# ML estimates for materials that may not exist

Calculations on PaTiCl6 (P32) with ML-HSE yield a predicted VBM–CBM gap of 2.23 eV.
With ML-HSE, we obtain for CuIr$_2$O$_9$Sr$_3$ (Cmcm) a predicted VBM–CBM gap of 0.20 eV.
With ML-HSE, we obtain for lithium europium tetraphosphate (C2/c) a predicted VBM–CBM gap of 3.74 eV.
With ML-HSE, we obtain for Hg$_3$O$_6$V$_2$ (C2/m) a predicted VBM–CBM gap of 1.91 eV.
Calculations on C$_{30}$H$_{28}$N$_2$O$_{14}$Zn$_3$ (P$\bar{1}$) with ML-HSE yield a predicted VBM–CBM gap of 3.76 eV.
Calculations on Bi$_2$Mn$_5$O$_{18}$Se$_3$ (Pnn2) with ML-HSE yield a predicted VBM–CBM gap of 3.10 eV.
Calculations on NaSi2N3 (P31) with ML-HSE yield a predicted VBM–CBM gap of 5.53 eV.
Calculations on C$_4$H$_6$O$_6$Zn (P2$_1$/c) with ML-HSE yield a predicted VBM–CBM gap of 4.66 eV.
With ML-HSE, we obtain for O$_5$Sr$_4$Zn (P4$_2$/ncm) a predicted VBM–CBM gap of 3.43 eV.
Calculations on CsO$_8$SmW$_2$ (C2/c) with ML-HSE (remark: 4f levels left out) yield a predicted VBM–CBM gap of 5.17 eV.
With ML-HSE, we obtain for CrCs$_2$P$_2$S$_7$ (C2/m) a predicted VBM–CBM gap of 2.36 eV.
Calculations on Mn$_3$N$_8$Te (P2) with ML-HSE yield a predicted VBM–CBM gap of 0.04 eV.
With ML-HSE, we obtain for Au4TiO4 (I-42m) a predicted VBM–CBM gap of 1.23 eV.
With ML-HSE, we obtain for As$_4$Cu$_3$O$_{16}$Ti (Pm) a predicted VBM–CBM gap of 1.41 eV.
Calculations on CaGa2P2 (P63/mmc) with ML-HSE yield a predicted VBM–CBM gap of 0.73 eV.
With ML-HSE, we obtain for C$_{10}$H$_{14}$N$_3$KSe$_5$Sn (P$\bar{1}$) a predicted VBM–CBM gap of 2.43 eV.